Estimates, from a fitted model

# ML-estimated elastic constant C44 [GPa]; ML-estimated thermal conductivity k [W/(m K)]; ML-estimated formation enthalpy per atom [eV per atom]; ML-estimated Debye temperature θ_D [K]; ML-estimated rigidity [GPa]
AlNb0.04Sb0.96 39, 22.6, -0.25, 286, 30.0
Cr0.93Fe0.07 110, 17.2, 0.09, 605, 115
Dy2Ru2S7 52, 3.08, -1.32, 337, 54
Al1.98Ca0.1164Fe0.47Mn2.43O12Si3Sr0.0036 100, 4.28, -2.93, 727, 97
Ga2.45Pt1.55 (Pm-3m, #221) 49, 38.2, -0.61, 262, 46.2
RbNaF2 15, 2.33, -2.92, 312, 19.0
Pm-3m CsAg 5.0, 2.56, 0.01, 96.1, 4.67
LiAu3Br10 6.0, 0.495, -0.37, 116, 6.0
Sr4ZnAgRh2F17 26, 1.08, -3.01, 309, 25.8
MgNa2Fe6SO11 41, 2.77, -1.81, 470, 40.4
DyInNi0.1Rh0.9 48, 14.4, -0.73, 233, 36.6
TiIr0.8Mg0.2 (Pm-3m, #221) 90, 32.1, -0.77, 349, 87
S3As7 12, 2.25, -0.11, 183, 10.5
TaZn 100, 26.5, -0.10, 342, 93
VNi1.27Pt0.7 130, 28.5, -0.26, 401, 101
KCsCl2 5.3, 1.38, -2.28, 176, 8.5